# Learned estimates of DFT results for real and hypothetical materials (not first-principles results)

- MnO7P2Ra (space group P2_1/c): ML-HSE06 optical permittivity ε$_{opt}$ 2.71
- Ti$_{3}$SiO$_{6}$ (space group Pca2$_{1}$): ML-r²SCAN+U and HSE06 optical permittivity ε$_{opt}$ 5.33
- RhNb3O9 (space group P63): ML-r²SCANh optical permittivity ε$_{opt}$ 5.93
- Pd$_{2}$AgCr$_{2}$LiF$_{12}$ (space group P$\bar{3}$1c): ML-r²SCAN and HSE06 optical permittivity ε$_{opt}$ 2.83
- Ta5Ag5H12F18 (space group Ia-3): ML-r2SCAN optical permittivity ε$_{opt}$ 3.05
- K6Er2Mo3O15 (space group C2/c): ML-HSE06 optical permittivity ε$_{opt}$ 3.02
- Y$_{2}$AgBiO$_{6}$ (yttrium silver bismuth oxide) (space group R3): ML-r²SCANh optical permittivity ε$_{opt}$ 4.52
- Zr$_{14}$FeSn$_{5}$O$_{40}$ (zirconium iron tin oxide) (space group P1): ML-PBEsol+U optical permittivity ε$_{opt}$ 5.70
- dipotassium tritelluride (K$_{2}$Te$_{3}$) (space group Cmc2$_{1}$): ML-r²SCAN and r²SCAN+rVV10 optical permittivity ε$_{opt}$ 9.3
- NbTaCuBa$_{3}$O$_{9}$ (space group I4$_{1}$22): ML-r2SCAN electronic dielectric permittivity ε$_{el}$ (r2SCAN meta-GGA) 5.09
- CuInHfSe$_{3}$ (copper indium hafnium selenide) (space group P2$_{1}$/m): ML-r²SCAN and HSE06 optical permittivity ε$_{opt}$ 9.6
- SbGa12As2Te13 (space group Cm): ML-r2SCAN electronic dielectric permittivity ε$_{el}$ (r2SCAN meta-GGA) 9.8